# Approximate values from a learned model for known or invented materials

When Al₀.₆₈Mg₀.₂Zr₀.₁₂Ox glass is calculated with ML-r2SCAN with HSE06's shift (remark: a learned potential made the glass; this method failed a lab check), the estimated optical band gap (Tauc) is 5.62 eV.
When Ge–As–Se glass (21 at.% Ge, 15 at.% As and 64 at.% Se) is calculated with ML-r2SCAN with HSE06's shift (remark: a learned potential made the glass; this method failed a lab check), the estimated optical band gap (Tauc) is 1.69 eV.
We ran ML-r2SCAN on a learned potential's paths on La vacancy (Va_{La}) diffusion in La₅Ga₂ (space group Ibam) (path: the easiest) and found that its migration energy is 0.37 eV.
We ran ML-r2SCAN+rVV10 with HSE06 band edges on tetragonal CoPt(101) on Nowotny–Juza LiZnP(110) (remark: this method failed a lab check) and found that its n-type Schottky barrier is 0.78 eV.
When Ga–Te glass (24 at.% Ga and 76 at.% Te) is calculated with an ML model of a learned potential, the density is 5.40 g/cm3.
When Sc₃SbTe₂ (space group R3̄m) is calculated with ML-r2SCAN meta-GGA, the compression modulus is 68 GPa.
When Rh(111) on CeO2(111) (fluorite structure) is calculated with ML-r2SCAN+rVV10 with HSE06 band edges, the n-type Schottky barrier is 0.90 eV.
When the (010) surface of Fe2Co2Ni (space group Immm) is calculated with ML-r2SCAN meta-GGA, the specific surface energy is 2.41 J m⁻².
When the junction between In₀.₅Al₀.₅Sb and Zn₀.₅Cd₀.₅Te on Hg₀.₆₂₅Mg₀.₃₇₅Te(001) is calculated with ML-HSE06+SOC (remark: this method failed a lab check), the band offset CBM(Zn₀.₅Cd₀.₅Te) − CBM(In₀.₅Al₀.₅Sb) is 0.02 eV.
When the (101) face of RuTeSe (space group Pbca) is calculated with ML-r2SCAN+rVV10, the specific surface energy is 1.20 J m⁻².
We ran ML-r2SCAN+rVV10 on TiN(001) on LaInO3(001) (orthorhombic perovskite structure) (remark: this method failed a lab check) and found that its separation work is 1.87 J m⁻².
We ran ML-r2SCAN meta-GGA on a crystalline Ir₃ZrN₄ gate on a-Al₂O₃ (remark: a learned potential made the glass) and found that its work of separation W_sep without relaxation is 1.43 J m⁻².
When Cs4Ca3F10 (space group Cmce) is calculated with ML-r2SCAN meta-GGA, the electronic dielectric constant is 2.22.
When a ScRe₂/AlN(101̄0) stack is calculated with ML-r2SCAN with HSE06 band edges (remark: this method failed a lab check), the n-type Schottky barrier is 2.65 eV.
We ran ML-r2SCAN+rVV10 on K₃Na₃CdI₆Cl₂ (space group Fm3̄m) and found that its average electron effective mass is 0.42 m₀.
When Cs₇Rb₇Tl₇Bi₈ (space group P4/nmm) is calculated with ML-HSE06 hybrid DFT, the estimated bandgap is 0.16 eV.